Predictions of a model fitted to DFT for real and hypothetical materials

With ML-r2SCAN+rVV10, we obtain for Rb2Ba3GePd6Se12 [I-42m, #121] (300 K) a κ_lat (grain size 100 nm) of 0.6 W/(m K). Calculations on EuI2 [Pnma, #62] (300 K) with ML-r2SCAN+rVV10 yield a κ_lat (grain size 100 nm) of 0.6 W/(m K). Calculations on MnFe3MoP4O18 [P-1, #2] (300 K) with ML-r2SCAN+U yield a κ_lat (grain size 100 nm) of 2.3 W/(m K). Calculations on Ca5ZnSe6 [C2/m, #12] (300 K) with ML-r2SCAN+rVV10 yield a κ_lat (grain size 100 nm) of 1.4 W/(m K).